Machine-learning estimates:

I41md TaP(001) on P42/nmc HfO2(101), fit 3 by ML-r²SCAN+rVV10 with HSE06 band edges (remark: this method failed a lab check) → n-type Schottky barrier height 1.88 eV
a-Ge0.85Sr0.15O1.85 by ML-HSE (remark: a learned potential made the glass) → estimated E_gap (incl. tail states) 4.51 eV
TiS2 in P-3m1 by ML-r²SCAN+rVV10 → αV/3 at room temperature 19.3 10⁻⁶/K
Ir2RuY5 in Pbam by ML-r²SCAN → free-carrier plasma frequency 2.50 eV
a-Hf0.67Zr0.28P0.05O2.025 by ML-r²SCAN (remark: a learned potential made the glass) → static dielectric constant ε0 19.4
Cd3Ge4NbSr3Y in P-6c2 by ML-r²SCAN → formation energy -0.52 eV/atom
Fe3Ni2 in P4/mmm, Ni interstitial migration, path: the easiest by ML-r²SCAN on a learned potential's paths → migration energy 0.28 eV
Ca2LaTaN4 in Pmn21, (120) surface, from the bulk band edges by ML-HSE → ionization potential (IP) 3.16 eV